Neural-network predictions (not simulated directly).

| formula | space group | case | functional | remark | result |
|---|---|---|---|---|---|
| monoclinic HfO2(11-1)/Cs2PtS2(013) [Immm] heterointerface | - | - | ML-r2SCAN+rVV10 with HSE06 band edges | - | valence band offset (film relative to the substrate) -2.87 eV |
| Fr2MnTe2 | Ibam | (011) surface | ML-r2SCAN+rVV10 | - | ionization potential 3.30 eV |
| AlP/InxGa1−xP (x = 0.25) heterojunction on In0.25Al0.75P(001) | - | - | ML-HSE06 + spin-orbit coupling | this method failed a lab check | conduction band offset (second layer relative to the first layer) 0.61 eV |
| a-La–Ta–Ti–O (20.9 at.% La, 8.5 at.% Ta, 6 at.% Ti and 64.6 at.% O) | - | - | ML-r²SCAN | a learned potential made the glass | DC dielectric constant 23.3 |
| Ca2CuZn2P3(11-20) surface | P6_3/mmc, hexagonal | - | ML-r²SCAN | - | surface energy γ 0.97 J/m² |
| CaP2 | Pna21 | - | ML-r²SCAN | - | G 18.1 GPa |
| V(110) coating on ScN(001) | - | - | ML-r2SCAN+rVV10 | this method failed a lab check | work of separation 2.42 J/m² |
| MnZrO3 | P2/c, monoclinic | - | ML-r2SCAN+U | - | effective mass (holes) 8.8 m0 |
| W2Mn3Si(11-24) surface | P6_3/mmc, hexagonal | - | ML-r²SCAN | - | surface energy γ 2.80 J/m² |
| MgIr6Al5 | Immm | - | ML-r²SCAN | - | incompressibility 237 GPa |
| cubic NaF(100) deposited on cubic ZnS(100) | - | - | ML-r2SCAN+rVV10 | this method failed a lab check | work of separation 0.48 J/m² |
| Y4Ga4O11 | P1, triclinic | - | ML-r²SCAN | - | average LTC at 300 K excluding isotope scattering, from r2SCAN Boltzmann transport calculations 3.12 W m-1 K-1 |
| amorphous Si37Al32B31 oxide | - | - | ML-r2SCAN+rVV10 | a learned potential made the glass | E_form -2.88 eV per atom |
| Gd2O2(CN2) | P-3m1, trigonal | (01-11) slab, from the bulk band edges | ML-r²SCAN | - | ionization potential 5.80 eV |
| TiNb4V | P-1, triclinic | - | ML-r²SCAN | - | incompressibility 148 GPa |
| a-Zr–Al–O–N (31.2 at.% Zr, 5.9 at.% Al, 45.9 at.% O and 17 at.% N) | - | - | ML-r2SCAN with HSE06's shift | a learned potential made the glass; this method failed a lab check | predicted Tauc gap 3.53 eV |
| InAs/In0.3125Ga0.6875As0.625Sb0.375 heterojunction on InP(001) | - | - | ML-HSE06 + spin-orbit coupling | this method failed a lab check | conduction band offset (second layer relative to the first layer) 0.41 eV |
| GaW/a-HfSiO4 gate stack, with 4.5 interfacial O atoms per nm² | - | - | ML-r²SCAN | a learned potential made the glass | work of separation W_sep without relaxation 1.31 J/m² |
| BaLa2O4 | Pnma | N on O's site | ML-HSE06 | further charges may be stable | acceptor ionization energy (0/−) 2.11 eV |
| a-Zr–Hf–Ba–O (19.2 at.% Zr, 11.1 at.% Hf, 4.5 at.% Ba and 65.2 at.% O) | - | - | ML-r²SCAN | a learned potential made the glass | DC dielectric constant 20.1 |
| GeSiS3 | P1 | interstitial H | ML-HSE06 | further charges may be stable | (+/0) level relative to the valence band maximum 1.42 eV |
| amorphous Al64La36 oxide | - | - | ML-r2SCAN+rVV10 | a learned potential made the glass | density 4.52 g/cm³ |
| Cu2DySbO6 | Fm-3m, cubic | - | ML-r²SCAN | - | effective mass (holes) 4.1 m0 |
| a-TiTeSe (atomic ratio Ti:Te:Se = 23:66:11) | - | - | ML-r2SCAN+rVV10 | a learned potential made the glass | E_form -0.34 eV per atom |
| a-HfS | - | - | ML-r2SCAN with HSE06's shift | a learned potential made the glass; this method failed a lab check | predicted Tauc gap 2.98 eV |
| rhombohedral MgPSe3(0001)/rhombohedral GeTe(11-20) heterointerface, lattice match 2 | - | - | ML-r2SCAN+rVV10 with HSE06 band edges | - | valence band offset (film relative to the substrate) -1.89 eV |
| single-layer ZrSe2 supported on Cu3Au(111) | - | - | ML-r2SCAN+rVV10 with HSE06 band edges | this method failed a lab check | n-type Schottky barrier height 0.23 eV |
| Ba2Ca4Sn3Ir6 | C2/c | - | ML-r2SCAN+rVV10 | - | G 33.6 GPa |
| AgTeS2O8 | C2/m, monoclinic | - | ML-r²SCAN | - | electronic part of the relative permittivity at the r²SCAN level 3.73 |
| BeZnO2 | Pna21 | Zn vacancy | ML-HSE06 | further charges may be stable | acceptor ionization energy (0/−) 1.00 eV |
| BaCu2GeSe2S2 | P1, triclinic | at 300 K | ML-r²SCAN | - | isotopically pure lattice thermal conductivity 1.08 W m-1 K-1 |
| TlAuS2(110) surface | I-42d, tetragonal | - | ML-r²SCAN | - | work function φ 5.00 eV |